crystal & method & mass density [g/cm^3] \\
\hline
amorphous Si57La24Al19 oxynitride with 6% N & an ML model of a learned potential & 3.49 \\
amorphous Ge12Se88 & an ML model of a learned potential & 4.01 \\
melt-quenched amorphous S90Sb10 & an ML model of a learned potential & 2.48 \\
melt-quenched amorphous Al2O3-Ta2O5 (molar ratio 93:7) & an ML model of a learned potential & 3.49 \\
melt-quenched amorphous Y2O3–Ta2O5 (69 mol% Y2O3, 31 mol% Ta2O5) & an ML model of a learned potential & 5.95 \\
melt-quenched amorphous Si0.86Mg0.14O1.33N0.35 & an ML model of a learned potential & 2.50 \\
melt-quenched amorphous SiO2–La2O3–TiO2–Al2O3 (72.3 mol% SiO2, 17.5 mol% La2O3, 7.2 mol% TiO2, 3 mol% Al2O3) & an ML model of a learned potential & 3.59 \\
amorphous As34Ta12Te54 & an ML model of a learned potential & 5.46 \\
amorphous Al68Mg24Ta8 oxide & an ML model of a learned potential & 3.55 \\
melt-quenched amorphous SiO2–SrO–MgO–TiO2 (75 mol% SiO2, 10 mol% SrO, 8 mol% MgO, 7 mol% TiO2) & an ML model of a learned potential & 2.53 \\
melt-quenched amorphous Ge86Sn14 & an ML model of a learned potential & 5.06 \\
melt-quenched amorphous S55Si33Te7Ga5 & an ML model of a learned potential & 2.07 \\
amorphous Ga84Sr11Mg5 oxide & an ML model of a learned potential & 4.20 \\
melt-quenched amorphous Si35S24Ge21Se20 & an ML model of a learned potential & 3.11 \\
amorphous Si54Y26Sr20 oxide & an ML model of a learned potential & 3.57 \\
amorphous Si66Al28La6 oxynitride with 35% N & an ML model of a learned potential & 3.02 \\
amorphous Sb44Mg31Al25 oxynitride with 37% N & an ML model of a learned potential & 4.29 \\
melt-quenched amorphous Si0.89Sr0.11O1.11N0.52 & an ML model of a learned potential & 2.80 \\
amorphous S89Mg11 oxynitride with 17% N & an ML model of a learned potential & 2.98 \\
melt-quenched amorphous Ge34Te32S28As6 & an ML model of a learned potential & 4.33 \\
melt-quenched amorphous Si0.76Y0.24O1.64N0.16 & an ML model of a learned potential & 3.01 \\
melt-quenched amorphous Sc2O3–SiO2–Ta2O5–Al2O3 (53 mol% Sc2O3, 29.1 mol% SiO2, 11.1 mol% Ta2O5, 6.8 mol% Al2O3) & an ML model of a learned potential & 4.22 \\
melt-quenched amorphous Se79S21 & an ML model of a learned potential & 3.65 \\
melt-quenched amorphous GeO2–SrO (72 mol% GeO2, 28 mol% SrO) & an ML model of a learned potential & 3.83 \\